Surrogate-model predictions

trigonal Sb2Te(0001) covered by hexagonal Sm(0001)
functional: ML-r2SCAN+rVV10
work of separation W_sep: 1.9 J/m^2

hexagonal TaSi2(10-11) covered by cubic LaH2(111)
functional: ML-r2SCAN+rVV10
work of separation W_sep: 2.2 J/m^2

tetragonal BaTiO3(100) covered by trigonal CaZn2As2(10-11)
functional: ML-r2SCAN+rVV10
work of separation W_sep: 1.2 J/m^2

cubic Mo3Ga(100) covered by face-centered cubic Al(111)
functional: ML-r2SCAN+rVV10
work of separation W_sep: 4.1 J/m^2

tetragonal TiAl3(001) covered by TiSi2(010) (Cmcm)
functional: ML-r2SCAN+rVV10
work of separation W_sep: 3.6 J/m^2

Al3Sc(111) on NbN(110) (rock salt structure)
functional: ML-r2SCAN+rVV10
remark: this method has passed no lab check, and failed one on pairs that react
work of separation W_sep: 3.1 J/m^2

cubic KHgF3(110) covered by cubic Li2Te(110)
functional: ML-r2SCAN+rVV10
work of separation W_sep: 1.6 J/m^2

cubic CeO2(111) covered by fcc Cu(100)
functional: ML-r2SCAN+rVV10
remark: this method failed a lab check: work of separation
work of separation W_sep: 1.4 J/m^2